At the ML-r²SCAN+rVV10 with HSE06 band edges level, Mo3Ge(100) [Pm-3n]/strontium oxide (100) [Fm-3m] (remark: this method failed a lab check) shows an electron barrier of 1.3 eV.
According to ML-HSE, triclinic Cs4Sr4Y3TlF24 (P1, no. 1) has a predicted band gap of 5.5 eV.
At the ML-r²SCAN level, monoclinic CsRb2ZnF6 (P21/c, no. 14) (remark: without LO-TO splitting) shows a top optical phonon of 462 cm⁻¹.
At the ML-r²SCAN level, orthorhombic Nb6FeIn5 (Immm, no. 71) shows a predicted band gap of 0.0 eV.
At the ML-r²SCAN level, tetragonal Y2MgGe2 (P4/mbm, no. 127) shows a resistivity at 300 K of 35 μΩ cm.
At the ML-r²SCAN+rVV10 level, amorphous Ga0.86Zn0.14O1.43 (remark: a learned potential made the glass) shows a Young's modulus of 111 GPa.
According to ML-r²SCAN+rVV10, amorphous In0.69Zn0.2Mg0.11O1.345 (remark: a learned potential made the glass) has a Young's modulus of 108 GPa.
At the ML-r²SCAN level, tetragonal Zn4Ni3Cu (P4/mmm, no. 123) shows a plasma frequency of 6.4 eV.
At the ML-DD-RSH-CAM level, a substitutional Ru impurity at the Mg site (RuMg) in monoclinic Mg2Ge3O8 (C2/m, no. 12) (remark: further charges may be stable) shows a transition level above valence band (0/-1) of 7.0 eV.
At the ML-r²SCAN+rVV10 level, amorphous Zr52Hf39Nb9 oxide (remark: a learned potential made the glass) shows a formation energy of -3.6 eV/atom.
According to ML-r²SCAN+U, rhombohedral KLaO2 (R-3m, no. 166) (remark: without LO-TO splitting) has a top optical phonon of 424 cm⁻¹.
At the ML-r²SCAN+rVV10 level, orthorhombic Na3VTe3Se (Pnma, no. 62) shows a predicted band gap of 1.0 eV.
At the ML-HSE level, tetragonal Sr2CuSnP3Pt3 (I4mm, no. 107) shows a predicted band gap of 0.0 eV.
At the ML-r²SCAN level, monoclinic Hg2AuAlS4 (P2/c, no. 13) shows a bulk modulus of 30 GPa.
At the ML-r²SCAN level, Si at infinite dilution in fcc Au shows a heat of solution from its element of 1.0 eV.
According to ML-r²SCAN, the (100) surface of AgZn2GaSe4 (I-4) has a surface energy of 0.6 J/m².
According to ML-r²SCAN+rVV10 with HSE06 band edges, Cu in an interstitial position (Cu_i) in monoclinic ordered BeI0.5Cl1.5 (Cm, no. 8) (growth conditions giving the lowest defect formation energy) (remark: further charges may be stable) has a formation energy with Fermi level in mid gap of 2.1 eV.
At the ML-r²SCAN+rVV10 level, monoclinic Rb2PuBr4Cl2 (C2/m, no. 12) shows a hole mass of 2.5 m_e.
According to ML-PBEsol+U, LiFe2GeBO7 (R-3c) has a static permittivity of 17.
At the ML-HSE level, orthorhombic AgLuZrSe4 (Imma, no. 74) shows an electronic permittivity of 7.9.
At the ML-r²SCAN+rVV10 level, orthorhombic Hf2TiBi2Sb4N6 (Pmm2, no. 25) shows a predicted band gap of 0.0 eV.
At the ML-r²SCAN+rVV10 with HSE06 band edges level, P63mc MoN(10-10) on F-43m BP(110) (remark: this method failed a lab check) shows an electron barrier of 1.1 eV.
According to ML-r²SCAN, the (110) surface plane of monoclinic ScNb2C2 (C2/c, no. 15) has a work function of 3.0 eV.
At the ML-r²SCAN+rVV10 level, amorphous Zr0.76Si0.15Ti0.09O2 (remark: a learned potential made the glass) shows a Young's modulus of 126 GPa.